compound; functional; remark; density [g/cm³]
amorphous 66.7TiO2·23.5La2O3·9.9HfO2; ML-r2SCAN+rVV10; a learned potential made the glass; 5.43